{"formula": "K2MgTe2", "sg": "Ibam", "xc": "ML-r2SCAN+rVV10", "effective mass of holes in the c direction [m0]": 0.96}
{"formula": "Cs2MgO2", "sg": "Ibam, #72", "xc": "ML-r2SCAN + SOC", "spin splitting of the valence band [meV]": 0.00}
{"formula": "orthorhombic AgCuS(010)/cubic Bi2Sn2O7(110) interface", "xc": "ML-r2SCAN+rVV10 with HSE06 band edges", "CBM of AgCuS relative to Bi2Sn2O7 [eV]": -0.40}
{"formula": "PdPtGe2", "sg": "Pmn21", "xc": "ML-DFT-r2SCAN", "universal elastic anisotropy index": 0.59}
{"formula": "La6Ti14AlPt3", "sg": "R-3m, #166", "xc": "ML-DFT-r2SCAN", "imaginary dielectric function ε_2 (interband only) at 1.25 eV": 40.2}
{"formula": "Ba3Sb2As", "sg": "P-62m, #189", "case": "at 300 K", "xc": "ML-r2SCAN+rVV10", "median v_g of heat-carrying phonons [km s⁻¹]": 1.63}
{"formula": "Mg2SeO", "sg": "P3m1, #156", "case": "at 300 K", "xc": "ML-DFT-r2SCAN", "constant-volume heat capacity [MJ/(m³ K)]": 2.03}
{"formula": "HgCd7Te8", "sg": "F-43m", "case": "interstitial H, in the growth that favours it most", "xc": "ML-r2SCAN+rVV10 with HSE06 band edges", "remark": "further charges may be stable", "charge-state -1 formation energy (E_F at the VB maximum) [eV]": 3.21}